Approximate values from a learned model for possibly hypothetical materials.

Na₃CrH₂O₂ [Cmmm] / ML-DFT (r2SCAN) / formation energy -1.20 eV per atom
Sn2Te2Se [Pnma] / ML-r2SCAN+rVV10 / shear modulus μ 12.2 GPa
Mg₃Zn₃Ga₈ [Immm] / ML-DFT (r2SCAN) / shear modulus μ 19.3 GPa
a-SiO₂/a-HfO₂ heterostructure with a ternary oxide interlayer of 75 cation% Ti and 25 cation% Y / ML-DFT (r2SCAN) (remark: a learned potential made the glass; this method failed a lab check; the HfO2 is largely crystalline) / threshold voltage shift -0.119 V